melt-quenched amorphous Si-Y-Ta-O (cation ratio Si:Y:Ta = 58:35:7) was studied in ML-HSE06 (remark: a learned potential made the glass), where its estimated E$_{g}$ (with band tails) equals 5.53 eV. Within an ML model of a dielectric-dependent hybrid + spin-orbit coupling, a BaZrO$_{3}$/Ba$_{0.5}$Pb$_{0.5}$Zr$_{0.5}$Sn$_{0.5}$O$_{3}$ heterostructure, (001) orientation, at the in-plane lattice constant of Ba$_{0.5}$Pb$_{0.5}$HfO$_{3}$ (remark: this method failed a lab check) is found to have a valence band lineup (BaZrO$_{3}$ measured from Ba$_{0.5}$Pb$_{0.5}$Zr$_{0.5}$Sn$_{0.5}$O$_{3}$) of -0.46 eV. Within ML-r²SCAN+rVV10, orthorhombic Ba$_{4}$SbOTe in Cmcm, No. 63 is found to have a Drude plasma energy ħΩ_p of 2.04 eV. triclinic V$_{3}$Bi(PO$_{4}$)$_{6}$ in P1, No. 1 was studied in ML-r2SCAN, where its hole effective mass equals 11.7 m_e. melt-quenched amorphous Nb-La-Ti-O (cation ratio Nb:La:Ti = 41:33:26) was studied in ML-r²SCAN with HSE06's shift (remark: a learned potential made the glass; this method failed a lab check), where its estimated E$_{Tauc}$ equals 4.39 eV. an Al$_{0.875}$Ga$_{0.125}$As$_{0.0625}$Sb$_{0.9375}$/Al$_{x}$Ga$_{1-x}$Sb (x = 0.9375) heterostructure, (001) orientation, at the in-plane lattice constant of In$_{0.875}$Al$_{0.125}$As was studied in ML-HSE06 + spin-orbit coupling (remark: this method failed a lab check), where its valence band lineup (Al$_{0.875}$Ga$_{0.125}$As$_{0.0625}$Sb$_{0.9375}$ measured from Al$_{0.9375}$Ga$_{0.0625}$Sb) equals -0.02 eV. I-42d ZnSiAs2(100) on P42/mnm SnO2(100) was studied in ML-r²SCAN+rVV10 (remark: this method failed a lab check), where its ideal work of separation equals 1.05 J m⁻². Fm-3m TaN(100) on Pca21 ZrO2(100) was studied in ML-r²SCAN+rVV10 with HSE06 band edges (remark: this method failed a lab check), where its Schottky barrier Φ$_{n}$ equals 1.03 eV.